Estimates for ideal, clean interfaces

At the estimated r2SCAN+rVV10 level, tetragonal InGaSb2 (001) [zincblende (100)] on a cubic BaS (100) substrate shows a W_sep of 0.69 J/m2.

At the estimated r2SCAN+rVV10 level, tetragonal YB4 (110) on a hexagonal NbSi2 (0001) substrate shows a W_sep of 3.32 J/m2.

At the estimated r2SCAN+rVV10 level, fcc Pt (111) on a hexagonal MnAs (10-11) substrate shows a W_sep of 3.21 J/m2.

According to estimated r2SCAN+rVV10, rhombohedral Ti5Al2C3 (0001) on a hexagonal Re (0001) substrate has a W_sep of 5.16 J/m2.

According to estimated r2SCAN+rVV10, tetragonal Sr3SiO5 (100) on a tetragonal LiOH (001) substrate has a W_sep of 0.72 J/m2.

At the estimated r2SCAN+rVV10 level, fcc Pd (111) on an orthorhombic BaMgF4 (010) substrate (remark: this method failed a lab check: work of separation) shows a W_sep of 0.51 J/m2.

At the estimated r2SCAN+rVV10 level, B2 TbMg (110) on a tetragonal ZrSiSe (001) substrate shows a W_sep of 1.63 J/m2.

According to estimated r2SCAN+rVV10, Ce (111) on ζ-Fe2N-structured V2C (111) (remark: this method has passed no lab check, and failed one on pairs that react) has a W_sep of 3.27 J/m2.